Machine-learning estimates, not calculations

[ML-HSE06] monoclinic HfO2, Ba at a Hf site paired with an O interstitial (remark: shallow levels aren't counted): +1/0 charge-state transition energy above the VBM = 0.84 eV
[ML-r2SCAN] SiC, N_Si–V_Si pair carrying total charge +2, 3C: migration barrier = 6.94 eV
[ML-predicted HSE06] monoclinic ZrO2 (space group P21/c), complex of a F_O substitution and In substituting for Zr: binding energy associated with F_O(+1) + In_Zr(-1) → F_O–In_Zr(0) = 0.48 eV